Crystal	Symmetry	Case	Method	Remark	Result
CaBiOBr2F	P4/nmm, No. 129	-	ML-r2SCAN	-	heat of formation -2.26 eV/atom
lanthanum(III) phosphate	I4_1/a, No. 88	calculated at 300 K	ML-r2SCAN	-	lattice thermal conductivity κ_pure of isotopically pure material 6.2 W m-1 K-1
(110) ordered ZnSn0.5Ge0.5Sb2 surface	I-42d, No. 122	-	ML-r2SCAN	-	r²SCAN ΔE_ads(N) 1.20 eV
Zr-Ca-O-N glass (cation ratio Zr:Ca = 93:7, N/(N+O) = 0.05)	-	-	ML-r²SCAN+rVV10	a learned potential made the glass	mass per unit volume 5.33 g/cc
(B,V)O_x-inserted amorphous SiO2/HfO2 (inserted cations: 75% B, 25% V)	-	-	ML-r2SCAN	a learned potential made the glass; this method failed a lab check; the HfO2 is largely crystalline	ΔVt -0.163 V
Ho4GaSbS9	Aea2, No. 41	neutral sulfur vacancy (V_S), S-rich regime	ML-r2SCAN	-	formation enthalpy 2.36 eV
NaLiZnTe2	I-4m2	neutral Na vacancy, Na-rich	ML-r2SCAN	-	formation enthalpy 2.27 eV
film of Y2BiO2(001) on bixbyite-type praseodymium(III) oxide (100)	-	-	ML-r²SCAN+rVV10 with HSE06 band edges	this method failed a lab check; 4f levels left out	barrier height Φ_Bn 1.16 eV
Si7Sn3SeO20	P1, No. 1	fluorine atom occupying an oxygen lattice site (F_O)	ML-HSE06	further charges may be stable	(0/+1) level relative to the valence band maximum 2.37 eV
Pnma Bi2S3(100) on F-43m InSb(110)	-	-	ML-r²SCAN+rVV10 with HSE06 band edges	-	ΔE_v (Bi2S3 relative to InSb) -1.64 eV
(105) BaIr2P2 surface	I4/mmm, No. 139	-	ML-r²SCAN+rVV10	-	E_surf 1.05 J/m^2
Mg6Zr4N3	Cmcm	-	ML-r2SCAN	-	estimated E_g 0.00 eV
Ag2Cr2SnS6	C2/m	-	ML-r²SCAN+rVV10	-	m_h* 1.48 m_0
ordered BaRh2Sb1.5P0.5	P-4m2, No. 115	-	ML-r2SCAN	-	ω_p 3.62 eV
amorphous Si61Sr39 oxynitride with 45% N	-	-	ML-r2SCAN	a learned potential made the glass	zero-frequency dielectric constant 10.3
SrSe2O6	P2_1/c, No. 14	-	ML-HSE06	-	estimated E_g 4.96 eV
HfCr2Te3O11	P2_1/c, No. 14	-	ML-r²SCAN+U	-	shear modulus of elasticity 48.4 GPa
magnesium diboride contact on SiGe(110)	-	-	ML-r2SCAN	-	specific interfacial energy 0.91 J/m^2
Ca3BeO4	R-3c	-	ML-r²SCAN+rVV10	-	heat of formation -3.12 eV/atom
bilayer FeSe2	-	-	ML-r²SCAN+rVV10	this method failed a lab check	work of adhesion 0.422 J/m^2
MgPtNbO6	P42nm	-	ML-r2SCAN	without LO-TO splitting	ω_max(Γ) 792 cm^-1
Cs2I4O11	P2_1/c, No. 14	iodine vacancy diffusion, ion charge: 2, path: the easiest	ML-HSE06 on a learned potential's paths	-	migration barrier 1.22 eV
GaTaW8Se3S15	P3m1, No. 156	-	ML-r²SCAN+rVV10	-	incompressibility 53 GPa
Sc3ZrN3	Cm	(11-2) surface	ML-RPBE	-	oxygen adsorption energy calculated with the RPBE functional -3.10 eV
MnRu on amorphous ZrO2 with 7 O/nm² between them	-	-	ML-r2SCAN	a learned potential made the glass; this method failed a lab check	effective work function of the metal on the dielectric 5.00 eV
Cu2ZnGaTe4(001) [I-42m] with a SrPd5(10-10) overlayer	-	-	ML-r²SCAN+rVV10	this method failed a lab check	interfacial work of separation 2.30 J/m^2
Sn3Hf on an amorphous zirconia substrate, interfacial oxygen 2 nm⁻²	-	-	ML-r2SCAN	a learned potential made the glass; this method failed a lab check	effective work function of the metal on the dielectric 3.90 eV
NbMn2B4	Immm, No. 71	-	ML-PBEsol	-	shear modulus of elasticity 220 GPa
SrAs2Se6	Pbca, No. 61	calculated at 300 K	ML-r2SCAN	-	lattice thermal conductivity κ_pure of isotopically pure material 0.40 W m-1 K-1
Ca2OF3	Pccn, No. 56	-	ML-r²SCAN+rVV10	-	incompressibility 86 GPa
W3Rh on amorphous ZrO2	-	-	ML-r2SCAN	a learned potential made the glass; this method failed a lab check	effective work function of the metal on the dielectric 4.15 eV
C20H24F4As6Ca2	P-1, No. 2	-	ML-r²SCAN+rVV10	-	m_e* 2.36 m_0